Surrogate-model predictions

## Fm-3m ZrB12(111)/R-3c Al2O3(0001)
ML-estimated r²SCAN+rVV10 results
remark: this method failed a lab check: work of separation
work of separation: 1.68 J/m²

## Pm-3m TmAu(110)/P6_3/mmc PdTe(10-11)
ML-estimated r²SCAN+rVV10 results
work of separation: 2.23 J/m²

## In(101) on top of Bi2O3(010)
ML-estimated r²SCAN+rVV10 results
remark: this method failed a lab check: a work of adhesion's change between two substrates
work of separation: 0.59 J/m²

## Al3Sc(111) on top of IrSi(011)
ML-estimated r²SCAN+rVV10 results
remark: this method has passed no lab check, and failed one on pairs that react
work of separation: 3.06 J/m²